Rough figures, taken from calculations and perturbed at random.

Question: For substitutional Be on the Ga or In site at the In0.5Ga0.5As/InP(001) heterointerface (1.43×10¹⁴ atoms/cm²), what is the segregation energy (from the interior of In0.5Ga0.5As) in approximate r²SCAN? Answer: 0.04 eV.
In this work, the segregation energy (from the interior of Si) for Mg incorporated on Ge or Si sites at the boundary between the Ge layer and the underlying Si(001) (1.69×10¹⁴ atoms/cm²) at the approximate r²SCAN level is about -1.11 eV.
The short answer is that the approximate r²SCAN segregation energy (from the interior of Si) for O as an interstitial at the interface of Ge on Si(110) (0.8×10¹⁴ per cm²) is about -0.05 eV.
The approximate HSE06 prediction for the segregation energy (from the interior of GaAs) of S in place of As at the interface of In0.25Ga0.75As on GaAs(001) (1.56×10¹⁴ per cm²) is -0.17 eV.
As for P in place of Ge or Si at the interface of Ge on Si(110) (1.59×10¹⁴ per cm²), the segregation energy (from the interior of Ge) with approximate HSE06 comes out at -0.06 eV.
The segregation energy (from the interior of Si) that approximate r²SCAN assigns to GaP on Si(001) with Be incorporated on Si sites at the interface (0.84×10¹⁴ atoms/cm²) is -1.42 eV.
The approximate r²SCAN result for the segregation energy (from the interior of In0.5Ga0.5P) of substitutional Sn on the Ga or In site at the In0.5Ga0.5P/GaAs(001) heterointerface (0.78×10¹⁴ atoms/cm²) is about -0.16 eV.
